Machine-learning estimates, not calculations

Ti3Se4(11-20)/Mo3Ge(100) interface / surrogate r²SCAN+rVV10 / ideal work of separation (W_sep): 1.95 J m-2
Pt2Si(112)/LuS(100) interface / surrogate r²SCAN+rVV10 / ideal work of separation (W_sep): 2.73 J m-2
Mo3Ge(111)/HfS2(0001) interface / surrogate r²SCAN+rVV10 (remark: this method failed a lab check: work of separation) / ideal work of separation (W_sep): 1.68 J m-2
ZrGe(001)/NbAs(101) interface / surrogate r²SCAN+rVV10 / ideal work of separation (W_sep): 2.21 J m-2
fcc Co(100)/Zr3Ge(100) interface / surrogate r²SCAN+rVV10 / ideal work of separation (W_sep): 3.79 J m-2
P4/mmm MnPd(001) on P42/mmc PtS(112) / surrogate r²SCAN+rVV10 (remark: this method failed a lab check: work of separation) / ideal work of separation (W_sep): 2.82 J m-2
MgO(100)/Li2Te(110) interface / surrogate r²SCAN+rVV10 / ideal work of separation (W_sep): 0.33 J m-2
PtSi(011)/Cu(100) interface / surrogate r²SCAN+rVV10 / ideal work of separation (W_sep): 2.71 J m-2
Cu(111)/LaSb(100) interface / surrogate r²SCAN+rVV10 / ideal work of separation (W_sep): 1.74 J m-2
P63/mmc WS2(0001) on P-3m1 CaO2H2(0001) / surrogate r²SCAN+rVV10 / ideal work of separation (W_sep): 0.28 J m-2
P63/mcm Hf5Al3N(10-10) on I4/mcm W5Si3(110) / surrogate r²SCAN+rVV10 / ideal work of separation (W_sep): 3.81 J m-2
Ge(111)/SrSb2O6(10-11) interface / surrogate r²SCAN+rVV10 / ideal work of separation (W_sep): 1.46 J m-2
Ti5Si3(10-11)/HfMo2(110) interface / surrogate r²SCAN+rVV10 / ideal work of separation (W_sep): 4.59 J m-2
Ni(111)/NbTe2(10-1) interface / surrogate r²SCAN+rVV10 / ideal work of separation (W_sep): 1.48 J m-2
Pm-3m PrHg(110) on Pm-3m ZrRh3(110) / surrogate r²SCAN+rVV10 / ideal work of separation (W_sep): 3.78 J m-2
Pm-3m VRh3(110) on Fm-3m YB12(110) / surrogate r²SCAN+rVV10 / ideal work of separation (W_sep): 4.99 J m-2